Machine-learning estimates, not calculations

At the ML-HSE06 level, interstitial Li next to interstitial N in silicon shows a pair binding energy at total charge 0 of 1.37 eV.

According to surrogate HSE06, the N_O-Ni_Hf complex in monoclinic HfO2 has an energy gain upon N_O(+1) + Ni_Hf(-2) → N_O–Ni_Hf(-1) of 1.59 eV.

According to surrogate HSE06, Be on Ga's site next to Te on N's site in wurtzite GaN has a pair binding energy (Be_Ga(0) + Te_N(+2) + h⁺ → Be_Ga–Te_N(+3)) of 2.19 eV.

According to ML-HSE06, a complex of calcium on the gallium site and a nickel interstitial in β-Ga2O3 has a binding energy (positive if they attract) (Fermi level at mid-gap) of 1.1 eV.

According to ML-estimated HSE06, the Co interstitial and the N vacancy side by side in wurtzite AlN has a charge-conserving binding energy for v_N(-1) + Co_i(-1) → v_N–Co_i(-2) of 3.03 eV.